| Compound | Symmetry | Case | Method | Mean electron effective mass [electron masses] |
|---|---|---|---|---|
| I6 Mn1 Pd1 Rb1 | No. 12 | - | ML-r2SCAN+U+rVV10 | 0.92 |
| Cu4 Mn1 Ni3 O26 V10 | No. 36 | - | ML-r2SCAN+U | 11.3 |
| C4 Cd1 Mg1 N4 Se4 | No. 82 | - | ML-r2SCAN | 1.90 |
| Ge1 Mo1 S8 W2 | No. 5 | - | ML-HSE06 with spin-orbit coupling where it matters, over all directions | 0.74 |
| K2InPaSe4 | P2/m | - | ML-r2SCAN+rVV10 | 8.4 |
| ZnGe2F6 | P21/c | - | ML-r2SCAN | 1.48 |
| NbBO4 | Cmm2 | - | ML-r2SCAN+U | 1.68 |
| F4 Na1 Ti1 | No. 60 | - | ML-r2SCAN+U | 34 |
| Hf1 Na8 Sb4 | No. 227 | - | ML-r2SCAN+rVV10 | 1.56 |
| Br2 Cl5 Tl3 Zn2 | No. 139 | - | ML-r2SCAN+U+rVV10 | 0.45 |
| As3 Sc1 Sr3 | No. 14 | - | ML-r2SCAN+rVV10 | 2.28 |
| Ag1 Al1 La2 Te5 | No. 36 | - | ML-r2SCAN+rVV10 | 0.67 |
| ordered Sb2Se0.5S2.5 | No. 31 | carriers: electrons | ML-HSE06 with spin-orbit coupling where it matters, over all directions | 0.45 |
| Ag2 Np1 Rb2 Se4 | No. 12 | - | ML-r2SCAN+rVV10 | 6.5 |
| CsHoTe2 | R-3m | - | ML-r2SCAN+rVV10 | 0.44 |
| Nd3RuO7 | P21/c | - | ML-r2SCAN | 3.3 |